Surrogate-model predictions

estimated HSE run on wurtzite gallium mononitride (space group P6₃mc, no. 186), Ti substitutional on Ga paired with a Cd substitutional on Ga finished: pair binding energy for Cd_{Ga} (q = -1) + Ti_{Ga} (q = +1) ⇌ (Cd_{Ga}-Ti_{Ga}) (q = 0) (isolated defects minus complex) = 0.66 eV